C16H8N6 (space group P21/c), neutral V(N) defect, N-rich conditions by ML-r2SCAN -> E_f 1.24 eV
AgBTe2 (space group I-42d), V(B) defect, in the growth environment that most promotes this defect by ML-r2SCAN+rVV10 with HSE06 band edges (remark: further charges may be stable) -> E_form (EF at midgap) 0.01 eV
Sn3Y2Te2S4 (space group C2/m) by ML-r2SCAN+rVV10 -> electron effective mass 0.43 mₑ
TiN(001) on Ti-ended Ti2GaC(0001) (211 MAX structure) by ML-r2SCAN+rVV10 (remark: this method failed a lab check) -> work of separation 2.98 J m⁻²
CaBeC2O6 (space group P-1) by ML-r2SCAN -> shear modulus μ 42.8 GPa
CrGa5Ni2MoO14 (space group Cmc21) by ML-r2SCAN+U -> electron effective mass 8.9 mₑ
C12H8O4 (space group P-1) by ML-HSE06 -> estimated electronic band gap 3.35 eV
Al(100) [Fm-3m] deposited on RbHoSe2(10-14) [R-3m], lattice match 2 by ML-r2SCAN+rVV10 with HSE06 band edges (remark: this method failed a lab check; 4f levels left out) -> n-type Schottky barrier 0.94 eV
WY2O6 (space group P212121), N(O) defect by ML-r2SCAN with HSE06 band edges (remark: further charges may be stable) -> E(0/-) - E_VBM 2.13 eV
Co4LuSrSi4F2 (space group Cm) by ML-PBEsol -> room-temperature resistivity 33.6 μΩ-cm
Pd2CuZn3Sc2 (space group P-6m2) by ML-r2SCAN -> ħω_p 4.58 eV
PbSnO3–PbTiO3 heterointerface, pseudomorphic on CaZr0.5Ge0.5O3(001) by an ML model of a dielectric-dependent hybrid+SOC (remark: this method failed a lab check) -> band offset VBM(PbSnO3) − VBM(PbTiO3) -0.64 eV